ML estimates for materials that may not exist (not first-principles results).

With ML-r2SCAN with HSE06 band edges, we obtain for I on Te's site in RuTe2 (Pa-3) (remark: further charges may be stable) a transition level above valence band (+1/0) of 0.75 eV.

With ML-HSE, we obtain for substitutional vanadium on the germanium site in GeSi3O8 (#154) (remark: further charges may be stable) a transition level above valence band (+1/0) of 2.86 eV.

Calculations on Cu on Li's site in LiY2CuSe4 (P21/c) with ML-HSE (remark: further charges may be stable) yield a transition level above valence band (+1/0) of 0.04 eV.

Calculations on N vacancy in AlGa3N4 (P3m1) with ML-DD-RSH-CAM (remark: further charges may be stable) yield a transition level above valence band (+1/0) of 3.77 eV.

Calculations on In on Sb's site in BaZnSbTe4 (P21/c) with ML-HSE (remark: further charges may be stable) yield a transition level above valence band (+1/0) of 0.11 eV.

With ML-r2SCAN with HSE06 band edges, we obtain for Dy_Cd in Cd2SO6H2 (#15) (remark: further charges may be stable; 4f levels left out) a transition level above valence band (+1/0) of 4.31 eV.

With ML-r2SCAN with HSE06 band edges, we obtain for Si_Sr in SrSiP2 (#19) (remark: further charges may be stable) a transition level above valence band (+1/0) of 0.65 eV.

With ML-HSE, we obtain for O_Cd in Cd4Zn9Ba3O16 (#215) (remark: further charges may be stable) a transition level above valence band (+1/0) of 0.84 eV.